crystal	space group	case	method	remark	(+/0) donor level above the valence band [eV]
CoCaO2	Cmcm	O vacancy	ML-r2SCAN with HSE06 band edges	further charges may be stable	1.55
K₃Dy₂YTe₆	#12	interstitial hydrogen atom	ML-DFT-HSE06	further charges may be stable; 4f levels left out	0.89